Estimates, from a fitted model

Columns: ML-estimated elastic constant C44 [gigapascals]; ML-estimated highest optical mode frequency [cm⁻¹]
Al₀.₄Sc₀.₆N is 150 738
V₃N₂ is 130 647
Hf₃Si₂W₆O₂₈ is 37 1141
PbI₄ is 6.7 156
Li₂SnBr₂O₇ is 19 799
K₁.₉Rb₀.₁SBr₆ is 9 317
Ho₅.₄₅RuAl₇.₅₅ is 53 335
W₃Bi₇ (Im3̄m, No. 229) is 27 163
Cs2Cd3Cl8 is 8 282
OSb is 27 561
ZnPb₆W₃O₁₆ is 32 904
Al₀.₈₉B₁.₃O₀.₇ is 100 1030
Sr₄F₆O (P6₃mc, No. 186) is 36 427
NaY3F10 is 40 511
V₀.₇Cu₀.₃ (Im3̄m, No. 229) is 72 328
Ti₀.₈₅Zr₀.₁₅C₀.₉₁ is 170 685
Mn₀.₉₈Mg₀.₀₀₉Cd₀.₀₀₁Ca₀.₀₁CO₃ is 44 1435
Mn₂Bi (Fm3̄m, No. 225) is 24 211
FeRh2O4 is 62 627
Ni₀.₃Mo₀.₇ is 100 333
In₀.₀₆K₀.₉₄Cl is 5.9 160
HfC₀.₇₇₉Ge₀.₀₄₁ is 140 659
AlFeNi is 78 358
Al2CdHg3Se7 is 20 391